- Ag2FeAlCl8(111) (space group Cmmm): ML-r2SCAN+rVV10 γ_surf 0.25 J/m2
- luzonite-type Ga0.75In0.25As, native arsenic interstitial: ML-r2SCAN with HSE06 band edges (remark: further charges may be stable) (0/1−) thermodynamic transition level above the valence band edge 0.93 eV